amorphous Te71Bi18Pb11 oxide by ML-r2SCAN+rVV10 (remark: a learned potential made the glass) -> modulus of elasticity 39.1 GPa
ZnI2 (Ibam) by ML-r2SCAN+rVV10 -> electron band mass 0.61 mₑ